# Values estimated by a neural network for materials that may not exist (not calculations)

With ML-r²SCAN, we obtain for amorphous Hf43La35Mo22 oxide (remark: a learned potential made the glass) a dielectric constant κ (static) of 19.9.